Estimates for ideal, clean interfaces

Q: What does estimated r2SCAN+rVV10 give for HoTe(100) deposited on NiGe(001)?
A: The work of separation is 1.5 J/m².

Q: What does estimated r2SCAN+rVV10 give for NdCd(110) deposited on RbNdSe$_{2}$(0001) (remark: this method failed a lab check: work of separation)?
A: The work of separation is 0.3 J/m².

Task: estimate the estimated r2SCAN+rVV10 result for Rb$_{2}$S$_{3}$(110) deposited on Ca$_{2}$ZnN$_{2}$(110).
Answer: work of separation 0.4 J/m²

Q: What does estimated r2SCAN+rVV10 give for TbTe(100) deposited on Nb$_{3}$S$_{4}$(10-10)?
A: The work of separation is 1.2 J/m².